A fitted model's guesses for possibly hypothetical materials (not simulated directly)

When a Bi (01-12) contact on WS2 (0001) is calculated with ML-r2SCAN+rVV10 with HSE06 band edges (remark: this method failed a lab check), the n-type barrier height is 0.4 eV.
When Fm-3m CoSi2(111) on Fm-3m LaN(100) is calculated with ML-r2SCAN+rVV10 with HSE06 band edges (remark: this method failed a lab check), the n-type barrier height is -0.4 eV.
We ran ML-r2SCAN+rVV10 with HSE06 band edges on a W2B (101) contact on BaAl2O4 (0001) (remark: this method failed a lab check) and found that its n-type barrier height is 1.4 eV.
We ran ML-r2SCAN+rVV10 with HSE06 band edges on a Ti3SiC2 (0001) contact on La2O2S (0001) (remark: this method failed a lab check) and found that its n-type barrier height is 0.5 eV.
When a NdS (100) contact on cubic ZnS (110) is calculated with ML-r2SCAN+rVV10 with HSE06 band edges (remark: this method failed a lab check; 4f levels left out), the n-type barrier height is 0.9 eV.
When a Zr3Te (110) contact on Tl2O (0001), lattice match 2 is calculated with ML-r2SCAN+rVV10 with HSE06 band edges (remark: this method failed a lab check), the n-type barrier height is -0.1 eV.
When a FeAl6 (001) contact on cubic GaN (111)A is calculated with ML-r2SCAN+rVV10 with HSE06 band edges (remark: this method failed a lab check), the n-type barrier height is 0.8 eV.
We ran ML-r2SCAN+rVV10 with HSE06 band edges on a FePt (100) contact on TeO2 (100) (P4_2/mbc) (remark: this method failed a lab check) and found that its n-type barrier height is 2.1 eV.
We ran ML-r2SCAN+rVV10 with HSE06 band edges on a Ti5Te4 (100) contact on Sr3BiN (110) (remark: this method failed a lab check) and found that its n-type barrier height is 0.8 eV.
We ran ML-r2SCAN+rVV10 with HSE06 band edges on P63/mmc Re(0001) on Pmc21 ScAlN2(010) [wurtzite (10-10)] (remark: this method failed a lab check) and found that its n-type barrier height is 1.9 eV.
When P63/mmc Tc(0001) on R-3m BaTiF6(10-10) is calculated with ML-r2SCAN+rVV10 with HSE06 band edges (remark: this method failed a lab check), the n-type barrier height is 0.6 eV.
We ran ML-r2SCAN+rVV10 with HSE06 band edges on a ScGe (001) contact on AlInN2 (010) [wurtzite (10-10)] (remark: this method failed a lab check) and found that its n-type barrier height is 0.4 eV.
We ran ML-r2SCAN+rVV10 with HSE06 band edges on a Ni3P (110) contact on LaCuOSe (100) (remark: this method failed a lab check) and found that its n-type barrier height is 1.8 eV.
We ran ML-r2SCAN+rVV10 with HSE06 band edges on a WN (10-10) contact on ZnTe (100), lattice match 2 (remark: this method failed a lab check) and found that its n-type barrier height is 2.0 eV.
We ran ML-r2SCAN+rVV10 with HSE06 band edges on a Pd4Se (100) contact on AlP (110) (remark: this method failed a lab check) and found that its n-type barrier height is 0.9 eV.
We ran ML-r2SCAN+rVV10 with HSE06 band edges on an AuSn4 (010) contact on Si (100) (remark: this method failed a lab check) and found that its n-type barrier height is 0.6 eV.